Values estimated by a neural network (not simulated directly)

## Be2MgAsP [Cmc21]
ML-HSE06 results
clamped-ion dielectric permittivity ε(∞): 9

## SrPO3F [P21/c]
ML-HSE06 results
clamped-ion dielectric permittivity ε(∞): 2.5

## CaAgP3O9 [P-1]
ML-r2SCAN results
clamped-ion dielectric permittivity ε(∞): 2.7

## Cs<sub>5</sub>Au<sub>5</sub>HgBi<sub>4</sub> [P2/c, #13]
ML-r2SCAN results
r2SCAN high-frequency relative permittivity: 8

## samarium sesquitelluride [Immm, #71]
ML-r2SCAN results
r2SCAN high-frequency relative permittivity: 8

## orthorhombic lanthanum orthotantalate
ML-r2SCAN results
clamped-ion dielectric permittivity ε(∞): 4.7

## Ta<sub>3</sub>Al<sub>3</sub>In<sub>6</sub>N<sub>14</sub> [Pm, #6]
ML-r2SCAN results
clamped-ion dielectric permittivity ε(∞): 6.1

## Y8GeSi7O28 [Cm]
ML-r2SCANh results
clamped-ion dielectric permittivity ε(∞): 3.0

## P7Si25 [P1]
ML-r2SCAN results
clamped-ion dielectric permittivity ε(∞): 12

## Sr<sub>2</sub>MgTe<sub>3</sub> [Pnma, #62]
ML-r2SCAN results
r2SCAN high-frequency relative permittivity: 5.8

## Ba2Mg2As3 [C2/m]
ML-HSE06 results
clamped-ion dielectric permittivity ε(∞): 8

## Rb<sub>3</sub>SI [R3, #146]
ML-r2SCAN results
clamped-ion dielectric permittivity ε(∞): 2.8